This document contains no calculations or measurements, only machine-learned estimates of what each named method would give. Some random noise has been added.

When Au (111)/corundum-structured Ga2O3 (11-20) with 3.9e14 O atoms per square centimetre between film and substrate (remark: this method failed a lab check: a work of adhesion's change between two substrates) is treated with surrogate r2SCAN+rVV10, the work of separation (relaxed separated slabs minus the joined interface, per unit area, with the impurity on its preferred side) is 1.28 J m⁻².
In the surrogate r²SCAN description of Ru (0001) deposited over 3/4 ML of Cr on Sr-ended SrSnO3 (010) (remark: not checked against measurements), the relaxed film-substrate work of separation is about 1.65 J m⁻².
Evaluating the interstitial detachment energy (cost of moving the added interstitial far from the cluster, all species neutral) for the Zr_i defect trapped by a cluster of two Be substituted next to a vacancy in diamond cubic silicon (Fd3̄m) with surrogate HSE gives 3.56 eV.
With exchange and correlation described by surrogate r²SCAN, the segregation energy (final minus initial energy as the dopant leaves the semiconductor interior for the best interface site) for an interface between Pb and Si (110) containing the In-on-Si substitution (remark: an idealized interface) is -1.3 eV.
For the Zn_Si substitutional defect located at the SiGe (001)/HfSi boundary (remark: an idealized interface), the interfacial dopant segregation energy at the surrogate r²SCAN level of theory is about -1.2 eV.
In the case of the Cu (111)/Ti-ended Ti2SC (0001) interface after the addition of F at a coverage of 1/2 ML (remark: this method has passed no lab check, and failed one on pairs that react), the relaxed adhesion energy (work per area to split the interface, minimized over which surface keeps the impurity) from surrogate r2SCAN+rVV10 is 0.35 J m⁻².
The segregation energy per dopant atom that surrogate r²SCAN assigns to Al substituting for Si at the interface that Si (001) forms with YGa6 (remark: an idealized interface) is about -1.4 eV.
The surrogate HSE neutral-pair binding energy for C substituting for Se and O occupying one Se site on neighbouring sites in ML WSe2 is -0.01 eV.
If surrogate r²SCAN is used for the CuAu (101)/YB6 (111) interface with 1.1e15 O atoms per square centimetre (remark: not checked against measurements), the resulting interfacial work of separation is 0.13 J m⁻².
